About these data: all values are estimated by a machine-learned model of the named method and are neither calculated nor measured. Some random noise has been added.

The ML-r2SCAN+rVV10 relaxed work of separation (impurity left on the energetically preferred surface) for the Co(0001)/ζ-Fe2N-type Mo2C(101) interface after the addition of H at 1/3 monolayer coverage (remark: this method has passed no lab check, and failed one on pairs that react) is about 3.5 J/m².
For Sb at a site normally held by Si at the interface that Si(110) forms with Zr5Ge3 (Mn5Si3 type) (remark: an idealized interface), we find the ML-r2SCAN segregation energy (minimum dopant energy over interface sites minus its energy within the semiconductor) to be -1.1 eV.
This section concerns the interface between TiN(001) and α-MoB-type MoB(112) containing O at 13.0 atoms per nm² (remark: not checked against measurements), whose relaxed work of separation (cost per unit area of detaching the film, with the impurity on the more favourable face) in ML-r2SCAN is about 1.1 J/m2.
[ML-HSE06] The complex binding energy (sum of the two neutral formation energies minus that of the neutral pair) for the first-neighbour pair formed by F at a site normally held by Si and an extra vanadium atom between lattice sites in SiGe (F-43m) is 2.22 eV.
For the Mo3Ge/Ge(111) heterointerface hosting C on a host lattice site (remark: an idealized interface), we find the ML-r2SCAN interfacial segregation energy to be -2.0 eV.
If ML-HSE06 is used for a vacancy decorated with two Sn and one As on adjacent substitutional sites in germanium, the resulting total binding energy (fully separated minus clustered, neutral charge states throughout) is 2.9 eV.
Note that the ML-HSE06 defect-pair binding energy for the Ga vacancy in GaP (F-43m) after capturing the Co_i defect (remark: all defects neutral) is 4.8 eV.
This section concerns the vacancy-centred BiC2V cluster in Si (remark: all defects neutral), whose total binding energy in ML-HSE06 is 3.5 eV.
We consider F at an interstitial site as a nearest neighbour of a single Ta interstitial in wurtzite ZnO, for which the ML-HSE06 pair binding energy (energy of the isolated neutral defects minus that of the neutral pair) is 3.5 eV.
ML-HSE06 | interstitial Ti attached to a complex of one vacancy and four Sn on adjoining lattice sites in germanium | attachment energy (one extra neutral interstitial joining a neutral cluster, positive if bound) | 2.24 eV
